Properties predicted by machine learning for materials that may not exist (not first-principles results):

ML-DD-RSH-CAM with spin-orbit coupling run on GdBi3Ti3O12 in Pc finished: predicted band gap = 4.3 eV
ML-HSE06 run on Rb3Mn3Br11 (rubidium manganese bromide) in #99 finished: predicted band gap = 0.0 eV
ML-HSE06 run on K2In2SnO6 (potassium indium tin oxide) in #12 finished: predicted band gap = 3.9 eV
ML-HSE06 run on Ca2Ac6PtBr14 (calcium actinium platinum bromide) in #34 finished: predicted band gap = 1.3 eV
ML-HSE06 run on Ag2NbSbO6 in #146 finished: predicted band gap = 2.7 eV
ML-HSE06 run on calcium metaniobate (CaNb2O6) in #12 finished: predicted band gap = 5.3 eV
ML-HSE06+D3 run on MnBSe2 in Pna21 finished: predicted band gap = 2.4 eV
ML-HSE06 run on NbAuP (niobium gold phosphide) in #62 finished: predicted band gap = 0.0 eV
ML-HSE06 run on CsAuPuO3 in C2 finished: predicted band gap = 2.4 eV
ML-DD-RSH-CAM with spin-orbit coupling run on CsLiSnS2 in C2/m finished: predicted band gap = 2.9 eV
ML-HSE06 run on Ca3BN3 in #176 finished: predicted band gap = 2.2 eV
ML-HSE06 run on N3H13S2O8 in #15 finished: predicted band gap = 7.3 eV
ML-HSE06+D3 run on Cu4Ge2HI4Br in #164 finished: predicted band gap = 1.2 eV
ML-HSE06 run on C18H20TiN6O14 in #2 finished: predicted band gap = 3.3 eV
ML-GW (G0W0@HSE06) run on Li3Ni3TaO7 (lithium nickel tantalum oxide) in #146 finished: predicted band gap = 5.0 eV
ML-HSE06 run on TlCaMnCl5 (thallium calcium manganese chloride) in #15 finished: predicted band gap = 5.4 eV
ML-HSE06 run on Y2Sc3S6 (yttrium scandium sulfide) in #6 finished: predicted band gap = 0.0 eV
ML-HSE06 run on Ta19C20 in P1 finished: predicted band gap = 0.0 eV
ML-HSE06 run on Tutton salt Rb2Mg(SeO4)2·6H2O finished: predicted band gap = 6.2 eV
ML-HSE06 run on FrKTe (francium potassium telluride) in #62 finished: predicted band gap = 2.7 eV
ML-HSE06 run on Ba2Zn7F18 (barium zinc fluoride) in #2 finished: predicted band gap = 6.6 eV
ML-HSE06 run on BiSc3O7 (bismuth scandium oxide) in #63 finished: predicted band gap = 3.1 eV
ML-HSE06 run on BaMgSnS4 in P4122 finished: predicted band gap = 2.4 eV
ML-HSE06 run on silver nitrate phase II finished: predicted band gap = 3.9 eV
ML-HSE06 run on Na8NbSbO9 in #2 finished: predicted band gap = 4.4 eV
ML-evGW0 run on Mg2ZnSe2S in #36 finished: predicted band gap = 4.5 eV
ML-HSE06 run on Be3PoS2 in #36 finished: predicted band gap = 3.3 eV
ML-HSE06 run on Ba7Sc(BO3)6 in #148 finished: predicted band gap = 0.0 eV
ML-HSE06 run on Rb6Na2LiYb3F18 in P-3m1 finished: predicted band gap = 6.1 eV
ML-HSE06 run on Pd2InSe3 (palladium indium selenide) in #146 finished: predicted band gap = 0.0 eV
ML-HSE06 run on ScTe2 in C2/m finished: predicted band gap = 0.2 eV
ML-HSE06 run on Mg3Al7O13F in #229 finished: predicted band gap = 6.8 eV